ML-r²SCAN gives As13 Ga3 Ir5 Li9 Zn3(311) in C2221, No. 20 an E_surf of 0.83 J/m^2.
ML-r2SCAN+rVV10 with HSE06 band edges gives tetragonal CoPt(001) deposited on InSe(0001) [P-6m2] (remark: this method failed a lab check) an electron Schottky barrier of 0.34 eV.
ML-HSE06 predicts that the (010) face of scandium oxyhydroxide (ScO(OH)) in Pnma, No. 62 (from the bulk band edges) has an IP of 6.94 eV.
ML-r²SCAN gives AcMnN2 in Pmmn an E_f of -1.07 eV atom⁻¹.